README: all listed values are machine-learned estimates of what the stated method would give and should not be cited as calculations or measurements. Some random noise has been added.

Evaluating the minimum segregation energy (interface minus semiconductor interior, at the most favourable site) for the alpha-FeSi2/Ge(001) heterointerface hosting an extra vanadium atom between lattice sites (remark: an idealized interface) with surrogate DFT-r2SCAN gives -4.50 eV.
The relaxed separation energy per unit area that surrogate r2SCAN+rVV10 assigns to a layer of Ag(001) on a substrate of WO2(111) with O impurities at 8.2e14 cm⁻² sandwiched between them (remark: this method has passed no lab check, and failed one on pairs that react) is 0.9 J/m^2.
Surrogate DFT-HSE06 E_bind for neutral pair from neutral constituents (positive = bound) for Pt on Si's site next to interstitial Au in diamond cubic Si (Fd-3m): about 1.53 eV.
Evaluating the binding energy of the complex (positive means attraction) for neutral defects for a defect pair of a Be substitutional on Si and the Mn interstitial (Be_Si–Mn_i) in zinc-blende Si0.5Ge0.5 (ordered mixed crystal) with surrogate DFT-HSE06 gives about 2.1 eV.
The vacancy-dopant cluster binding energy (amount by which the neutral cluster lies below all its isolated neutral parts) obtained with surrogate DFT-HSE06 for a vacancy whose nearest neighbours include two S and two Te in diamond cubic Si (Fd-3m) is about 11.2 eV.
Note that the surrogate DFT-HSE06 association energy (energy cost of separating the pair) for neutral defects for the (Co_Ge + Cd_Si) complex in zinc blende SiGe (ordered alloy) is 0.5 eV.
At the surrogate DFT-HSE06 level, the complex binding energy (positive if bound) for neutral defects for the (Nb(i) + S(i)) complex in GaN is 3.8 eV.
In this work, the relaxed work of adhesion for a film of Ir(001) on corundum-structured Ga2O3(11-20) with 11.7 atoms of B per square nanometre at the interface (remark: not checked against measurements) at the surrogate DFT-r2SCAN level is 2.0 J/m^2.
[surrogate DFT-HSE06] The binding energy (positive if they attract) (between neutral defects) for the Alᵢ-Liᵢ complex in zinc-blende SiGe (alloy in an ordered configuration) is 1.1 eV.
Note on the (Niᵢ–Sn_Ge) defect complex in tetragonal GeO₂: binding energy of the complex for neutral defects (isolated defects minus complex) with surrogate DFT-HSE06 is 0.7 eV.
Within surrogate DFT-HSE06, the pairing energy for neutral pair from neutral constituents (positive = bound) for the Li-Ru pair ($\mathrm{Li_{i}}$–$\mathrm{Ru_{i}}$) in zincblende SiGe (alloy with ordered site occupancy) comes to about 0.92 eV.
The value we adopt for the surrogate DFT-HSE06 pair binding energy (positive = bound) for neutral defects of a complex of F at an interstitial site and S at an interstitial site in α-germanium is 0.8 eV.
This section concerns a vacancy of Al next to Cl on N's site in wurtzite AlN (P63mc), whose pairing energy (neutral pair from neutral constituents, energy cost of separating the pair) in surrogate DFT-HSE06 is 7.6 eV.
Density functional theory with surrogate r2SCAN+rVV10 puts the impurity-modified work of separation for an overlayer of Co(0001) on tetragonal zirconia-structured HfO2(001) with 10.2 atoms of Mn per square nanometre at the buried interface (remark: this method failed a lab check: a work of adhesion's change between two substrates) at 1.7 J/m^2.
Surrogate DFT-HSE06 puts the pairing energy (neutral defects, positive if bound) for a nearest-neighbor Au_Si–Al_i pair in zinc-blende Si0.5Ge0.5 (F-43m, ordered alloy) at about 2.38 eV.
System: an interface between a-La2O3 and Si(001) containing S on the Si sublattice (remark: an idealized interface; a learned potential made the glass); functional: surrogate DFT-r2SCAN; segregation energy: -0.7 eV.
The surrogate DFT-HSE06 data give the association energy (positive if bound) for neutral pair from neutral constituents for a pair made of vanadium substituting for In and Ag substituting for In in InGaZnO₄ (IGZO) (P2/m, an ordered alloy) as 3.3 eV.
